Estimated by a model fitted to DFT

| compound | system | theory | remark | result |
|---|---|---|---|---|
| α-Al2O3 | interstitial F atom directly beside interstitial O | ML-HSE06 | shallow levels aren't counted | -1/-3 thermodynamic level below the CBM 3.59 eV |
| Si-I | Pd on the Si sublattice immediately neighbouring Al substituting for Si | ML-predicted HSE06 | shallow levels aren't counted | 0/-1 level below the conduction band minimum 0.45 eV |